Properties predicted by machine learning for materials that may not exist (not calculations)

Crystal  Symmetry  System  Method  Remark  Result
Si0.5Ge0.5/In0.4375Al0.1875Ga0.375As0.5Sb0.5 heterojunction, (001) orientation, at the in-plane lattice constant of Si  -  -  ML-HSE06 + spin-orbit coupling  this method failed a lab check  hole barrier from the first layer into the second -0.61 eV
NaIn(SeO4)2  No. 12  -  ML-r²SCAN  -  static dielectric constant 7.5
ScAl2Ag  R-3m  -  ML-r²SCAN  -  plasma frequency 3.91 eV
CuSiPS  No. 160  point defect V_Cu  ML-r2SCAN with HSE06 band edges  further charges may be stable  transition level above valence band (0/-1) 0.06 eV